| Compound | Symmetry | Theory | Static dielectric constant κ |
|---|---|---|---|
| KReO4 | I41/a | ML-DFT-r2SCAN | 5.23 |
| MnOBr2 | C2 | ML-r2SCAN and r2SCAN+rVV10 | 11.5 |
| Ba24Sr7NiO32 | P21 | ML-r2SCAN and r2SCAN+rVV10 | 32.3 |
| Cd2SrTe2Se | Cmc21 | ML-r2SCAN and r2SCAN+rVV10 | 10.4 |
| Bi2NiZnTi2O9 | P21/c | ML-DFT-HSE06 | 43.1 |
| Mg(AsF6)F | P-1 | ML-DFT-r2SCAN | 4.70 |
| La2YNi10O19 | C2 | ML-DFT-PBEsol | 18.7 |
| CaAl2Rh2PbO8 | P3m1 | ML-r2SCAN0 | 17.6 |
| Sm3CuInO7 | P63 | ML-DFT-r2SCAN | 17.8 |
| Gd2Y3Cr3SeO15 | P-1 | ML-DFT-r2SCAN | 18.1 |
| Ca6YBi3B2O18 | R3 | ML-r2SCAN+U and HSE06 | 13.0 |
| CuP3H10C9N3O | P-1 | ML-r2SCAN0 | 3.91 |
| BaZn3O4 | P63mc | ML-r2SCAN+U and HSE06 | 12.0 |
| YSc3C4N8O2 | C2/c | ML-DFT-r2SCAN | 14.6 |
| AlMoO3 | R3c | ML-DFT-r2SCAN | 11.6 |
| (H3O)CdCl3 | Pnma | ML-DFT-r2SCAN | 7.0 |